## Ga11AlO18 (space group P3), (0001) surface, from the bulk band edges
ML-HSE06 hybrid DFT results
ionization energy: 8.0 eV

## MnBe2Te3(010) surface (space group Imm2), from the bulk band edges
ML-HSE06 hybrid DFT results
ionization energy: 5.7 eV

## Al(N3)3 (space group Pm-3m), (211) surface, from the bulk band edges
ML-r2SCAN meta-GGA results
ionization energy: 7.4 eV

## PbCr4V3Sr6Ba2O24(331) surface (space group Fm-3m), from the bulk band edges
ML-r²SCAN+U results
ionization energy: 4.9 eV

## SrCuO4(101) surface (space group P-1), from the bulk band edges
ML-HSE06 hybrid DFT results
ionization energy: 6.4 eV

## wurtzite-derived MnGeN2(010) surface, from the bulk band edges
ML-r2SCAN meta-GGA results
ionization energy: 5.1 eV

## ZnBeBaSbAs(100) surface (space group Cmc2_1), from the bulk band edges
ML-HSE06 hybrid DFT results
ionization energy: 3.7 eV

## SnGeSe2S2(210) surface (space group P4_2/nmc), from the bulk band edges
ML-r²SCAN+rVV10 results
ionization energy: 6.1 eV

## AgScSnSeS2 (space group Cmcm), (100) surface, from the bulk band edges
ML-r2SCAN meta-GGA results
ionization energy: 5.1 eV

## BaSr3Sc6Ga2O16 (space group C2/c), (010) surface, from the bulk band edges
ML-r2SCAN meta-GGA results
ionization energy: 5.1 eV

## V2YRb3O8(0001) surface (space group P-3m1), from the bulk band edges
ML-r2SCAN meta-GGA results
ionization energy: 6.2 eV

## LiNO3(110) surface (space group C2/c), from the bulk band edges
ML-r2SCAN meta-GGA results
ionization energy: 7.9 eV

## InPtO3F(010) surface (space group P-1), from the bulk band edges
ML-r2SCAN meta-GGA results
ionization energy: 7.2 eV

## AgS(112) surface (space group Pnnm), from the bulk band edges
ML-r²SCAN+rVV10 results
ionization energy: 5.6 eV

## Y2AlSe2BrF4 (space group Pm), (010) surface, from the bulk band edges
ML-HSE06 hybrid DFT results
ionization energy: 6.9 eV

## Mo2Bi2O9(010) surface (space group Pbcn), from the bulk band edges
ML-r2SCAN meta-GGA results
ionization energy: 7.7 eV

## FeK3O3(11-1) surface (space group C2/m), from the bulk band edges
ML-HSE06 hybrid DFT results
ionization energy: 3.4 eV

## SiS2(101) surface (space group I-42d), from the bulk band edges
ML-r²SCAN+rVV10 results
ionization energy: 7.6 eV

## CsKN2O6(11-2) surface (space group C2/c), from the bulk band edges
ML-r2SCAN meta-GGA results
ionization energy: 6.6 eV

## VFeO4(100) surface (space group Cmmm), from the bulk band edges
ML-r²SCAN+U results
ionization energy: 7.5 eV

## Ag3Li9As4(001) surface (space group I-42m), from the bulk band edges
ML-r²SCAN+rVV10 results
ionization energy: 3.4 eV

## Zn3O2S(10-11) surface (space group P6/mmm), from the bulk band edges
ML-r2SCAN meta-GGA results
ionization energy: 5.9 eV

## AgScSrSe3(011) surface (space group Cmcm), from the bulk band edges
ML-r²SCAN+rVV10 results
ionization energy: 5.4 eV

## Ga2Ba4O7(100) surface (space group P2_1/c), from the bulk band edges
ML-r2SCAN meta-GGA results
ionization energy: 4.0 eV